amorphous Si57Al38Y5 oxynitride with 24% N | an ML model of a learned potential | mass density: 2.82 g/cm³
amorphous SiTaON (23.5 at.% Si, 12.1 at.% Ta, 38.6 at.% O and 25.8 at.% N) | an ML model of a learned potential | mass density: 4.59 g/cm³
amorphous Se-Sb-As-Te-Ge (25 at.% Sb, 20 at.% As, 12 at.% Te and 9 at.% Ge, balance Se) | an ML model of a learned potential | mass density: 5.07 g/cm³
amorphous SiAlTiON (18 at.% Si, 16.2 at.% Al, 2.6 at.% Ti, 58.8 at.% O and 4.4 at.% N) | an ML model of a learned potential | mass density: 2.58 g/cm³
amorphous aluminum lanthanum silicon scandium oxide (Al₀.₆₁La₀.₁₇Si₀.₁₃Sc₀.₀₉O₁.₅₆₅) | an ML model of a learned potential | mass density: 3.65 g/cm³
amorphous silicon aluminum yttrium oxide (Si₀.₄₃Al₀.₃₃Y₀.₂₄O₁.₇₁₅) | an ML model of a learned potential | mass density: 3.18 g/cm³
amorphous S-Ge-As (36 at.% Ge and 16 at.% As, balance S) | an ML model of a learned potential | mass density: 3.45 g/cm³
amorphous Si-Ga-Se (41 at.% Ga and 9 at.% Se, balance Si) | an ML model of a learned potential | mass density: 4.15 g/cm³
amorphous Te-Ge-S (18 at.% Ge and 17 at.% S, balance Te) | an ML model of a learned potential | mass density: 4.92 g/cm³
amorphous SiAlON (24 at.% Si, 14.1 at.% Al, 47 at.% O and 14.8 at.% N) | an ML model of a learned potential | mass density: 2.64 g/cm³
amorphous Si78Al22 oxynitride with 19% N | an ML model of a learned potential | mass density: 2.51 g/cm³
amorphous S-Si-Sb (19 at.% Si and 6 at.% Sb, balance S) | an ML model of a learned potential | mass density: 2.05 g/cm³